* Rh2AgB (space group R3m): ML-DFT (r2SCAN) plasma energy 5.96 eV